Learned estimates of DFT results for possibly hypothetical materials (not calculations).

| Compound | Symmetry | Theory | Remark | Estimated Eg [eV] |
|---|---|---|---|---|
| tetragonal Pd5Zr3Mg4Pr2 | I-4m2 | ML-r2SCAN | 4f levels left out | 0.00 |